Predictions of a model fitted to DFT for real and hypothetical materials.

We ran ML-r2SCAN on tetragonal AlCr₆Fe (space group P4/mmm) and found that its sunlight absorbed by an opaque piece is 46 %.
When La2Ni4BeSb3 (space group P-4m2) is calculated with ML-r2SCAN, the sunlight absorbed by an opaque piece is 50 %.
When La3MgAl8 (space group R3m) is calculated with ML-r2SCAN, the sunlight absorbed by an opaque piece is 33 %.
When tetragonal Au₇Cu₃Mn₅Pd₃Zn₁₆ (space group P4/mmm) is calculated with ML-r2SCAN, the sunlight absorbed by an opaque piece is 28 %.
When tetragonal AlCu₄Ge₃Sr₂ (space group P-4m2) is calculated with ML-r2SCAN, the sunlight absorbed by an opaque piece is 37 %.
When tetragonal C₂InNi (space group P4/mmm) is calculated with ML-r2SCAN, the sunlight absorbed by an opaque piece is 51 %.
When tetragonal GaNSi₂ (space group P4/nmm) is calculated with ML-r2SCAN, the sunlight absorbed by an opaque piece is 50 %.
When monoclinic Au₃Ca₄Ga₃P₆Ru₅Sr₃ (space group C2/m) is calculated with ML-r2SCAN, the sunlight absorbed by an opaque piece is 52 %.
We ran ML-r2SCAN on hexagonal Ca₄Ga₄Ni₃Pd (space group P6₃mc) and found that its sunlight absorbed by an opaque piece is 38 %.
When monoclinic Au₅Ba₄Ge₃ (space group Cm) is calculated with ML-r2SCAN, the sunlight absorbed by an opaque piece is 51 %.
When cubic Al₃CuGa₈La₄W₄ (space group Pm-3m) is calculated with ML-r2SCAN, the sunlight absorbed by an opaque piece is 45 %.
When CuRuGa3 (space group C2/m) is calculated with ML-r2SCAN, the sunlight absorbed by an opaque piece is 48 %.
We ran ML-r2SCAN on NbIrPtGa (space group I-4m2) and found that its sunlight absorbed by an opaque piece is 45 %.
We ran ML-r2SCAN on monoclinic Ag₂Er₅Ir₆Sn₃Y₂ (space group P2₁/m) and found that its sunlight absorbed by an opaque piece is 47 %.
We ran ML-r2SCAN on orthorhombic BaGa₇Li₅ (space group Imm2) and found that its sunlight absorbed by an opaque piece is 38 %.
We ran ML-r2SCAN on CuZnSi2 (space group Pmc21) and found that its sunlight absorbed by an opaque piece is 45 %.